Crystal	Theory	Remark	Static relative permittivity
melt-quenched amorphous Al0.93P0.07O1.57	ML-r2SCAN meta-GGA	a learned potential made the glass	8.0